Estimated by a model fitted to DFT

Formula; Functional; Remark; Result
RbCl(100) on top of Sr3SiO(010); ML-estimated r²SCAN+rVV10; -; work of interfacial separation 0.4 J m⁻²
Pt2B(10-10) on top of BAs(111)B; ML-estimated r²SCAN+rVV10; this method failed a lab check: work of separation; work of interfacial separation 2.8 J m⁻²
Pd2Si(0001) on top of CaO2(001); ML-estimated r²SCAN+rVV10; this method failed a lab check: work of separation; work of interfacial separation 1.9 J m⁻²
LaOCl(001) on top of ScF3(110); ML-estimated r²SCAN+rVV10; -; work of interfacial separation 0.8 J m⁻²
AgGaSe2(101) on top of CuScS2(11-20); ML-estimated r²SCAN+rVV10; -; work of interfacial separation 0.7 J m⁻²
I4/mmm Mn2Au(103) on P4/mbm V3B2(100); ML-estimated r²SCAN+rVV10; -; work of interfacial separation 4 J m⁻²
Nb3Ge(111) on top of Rb2SnCl6(111); ML-estimated r²SCAN+rVV10; this method failed a lab check: work of separation; work of interfacial separation 1.7 J m⁻²
Im-3m W(110) on P63/mcm Hf5Ge3(0001); ML-estimated r²SCAN+rVV10; -; work of interfacial separation 4.3 J m⁻²
Ca3PN(100) on top of SnO2(100); ML-estimated r²SCAN+rVV10; -; work of interfacial separation 1.7 J m⁻²
Cs2TeBr6(100) on top of GaP(100); ML-estimated r²SCAN+rVV10; -; work of interfacial separation 0.3 J m⁻²
TiSi2(001) [Cmcm] on top of YPd3(100); ML-estimated r²SCAN+rVV10; -; work of interfacial separation 3.5 J m⁻²
Mo2GaC(0001) on top of MgTiO3(01-12); ML-estimated r²SCAN+rVV10; this method failed a lab check: work of separation; work of interfacial separation 2.3 J m⁻²
WS2(0001) on top of GaAs(111)B; ML-estimated r²SCAN+rVV10; -; work of interfacial separation 0.3 J m⁻²
Pt(111) in contact with W-ended W2B(001) (CuAl2 structure); ML-estimated r²SCAN+rVV10; this method has passed no lab check, and failed one on pairs that react; work of separation (WoS) 6.2 J m⁻²
BP(110) on top of orthorhombic CaSnO3(100); ML-estimated r²SCAN+rVV10; -; work of interfacial separation 2.4 J m⁻²
BaZnO2(01-12) on top of AlInAs2(100) [zincblende (110)]; ML-estimated r²SCAN+rVV10; -; work of interfacial separation 1.4 J m⁻²
WSi2(110) on top of ScB2(10-11); ML-estimated r²SCAN+rVV10; -; work of interfacial separation 3.5 J m⁻²
F-43m CdSe(100) on Cc Cu2SiS3(010); ML-estimated r²SCAN+rVV10; -; work of interfacial separation 0.3 J m⁻²
t-HfO2(001) on top of ThO2(111); ML-estimated r²SCAN+rVV10; -; work of interfacial separation 1.6 J m⁻²
TaB(001) on top of BaMg2Sb2(0001); ML-estimated r²SCAN+rVV10; this method failed a lab check: work of separation; work of interfacial separation 2.2 J m⁻²
P63/mcm Zr5Ge3(0001) on P4/mmm MnPt(110); ML-estimated r²SCAN+rVV10; -; work of interfacial separation 3.5 J m⁻²
Pd(100) on top of TbHg(100); ML-estimated r²SCAN+rVV10; -; work of interfacial separation 4.4 J m⁻²
In(001) on top of PdSi(101); ML-estimated r²SCAN+rVV10; -; work of interfacial separation 1.8 J m⁻²
IrSi(011) on top of SrBr2(110); ML-estimated r²SCAN+rVV10; this method failed a lab check: work of separation; work of interfacial separation 0.6 J m⁻²